Surrogate-model predictions

compound  symmetry  case  theory  remark  result
monoclinic HfO2  -  substitutional Mn on the Hf site paired with substitutional Sn on the Hf site  ML-HSE06  shallow levels aren't counted  (+1/0) level relative to the valence band maximum 1.12 eV
bixbyite Y2O3  Ia-3  vacancy-mediated P diffusion on the O sublattice, charge state +1  ML-predicted r²SCAN  -  migration barrier 1.78 eV
CuAu-type InGaAs2  -  substitutional N on the As site paired with substitutional Sn on the Ga site, an ordered alloy  ML-predicted HSE06  shallow levels aren't counted  (+1/0) level relative to the valence band maximum 0.54 eV
bcc Ta  Im-3m  vacancy-mediated O diffusion on the Ta sublattice  ML-predicted r²SCAN  -  migration barrier 1.05 eV
diamond cubic Si  Fd-3m  interstitial Cl paired with interstitial Na  surrogate HSE06  -  binding energy Eb (Fermi energy at mid-gap, positive means attraction) -0.06 eV
sinoite (Si2N2O)  -  substitutional B on the Si site paired with substitutional K on the Si site  surrogate HSE06  -  binding energy Eb (B(Si)^{-1} + K(Si)^{-3} ⇌ (B(Si)–K(Si))^{-4}, positive means attraction) -1.17 eV
ordered ferroelectric HfZrO4  Pc  interstitial Si diffusion, charge state +2  ML-estimated r²SCAN  -  migration barrier 1.65 eV
C-type Sc2O3  -  substitutional B on the Sc site paired with interstitial Ni  ML-HSE06  shallow levels aren't counted  (+2/+1) level relative to the valence band maximum 2.39 eV
monoclinic ZrO2  P2_1/c  substitutional Mg on the Zr site paired with a native O interstitial  estimated HSE06  -  binding energy Eb (Mg(Zr)^{-2} + O(i)^{0} ⇌ (Mg(Zr)–O(i))^{-2}, positive means attraction) 0.47 eV
beta-Si3N4  P6_3/m  substitutional Ba on the Si site paired with Si on the N site  ML-predicted HSE06  -  binding energy Eb (Ba(Si)^{+1} + Si(N)^{+2} ⇌ (Ba(Si)–Si(N))^{+3}, positive means attraction) 5.64 eV
α-Al2O3  -  substitutional Ag on the Al site paired with a native O interstitial  ML-HSE06  -  binding energy Eb (Ag(Al)^{-2} + O(i)^{-2} ⇌ (Ag(Al)–O(i))^{-4}, positive means attraction) -0.69 eV
2H-WS2  -  substitutional Re on the W site paired with substitutional Zn on the W site  ML-predicted HSE06  -  binding energy Eb (Re(W)^{0} + Zn(W)^{-2} ⇌ (Re(W)–Zn(W))^{-2}, positive means attraction) 1.15 eV
wurtzite BeO  P63mc  Fe on Be's site next to Mg on Be's site  surrogate HSE06  shallow levels aren't counted  (+2/+1) level relative to the valence band maximum 0.65 eV
B1 MgO  -  substitutional Cl on the O site paired with an O monovacancy  estimated HSE06  -  binding energy Eb (Fermi energy at the conduction band edge, positive means attraction) 0.31 eV
zincite (ZnO)  -  substitutional As on the O site paired with substitutional Cl on the O site  surrogate HSE06  -  binding energy Eb (As(O)^{0} + Cl(O)^{+1} ⇌ (As(O)–Cl(O))^{+1}, positive means attraction) 0.16 eV
h-BN  P63/mmc  C on B's site next to Y on B's site  ML-estimated HSE06  shallow levels aren't counted  acceptor ionization energy (0/-1) 4.84 eV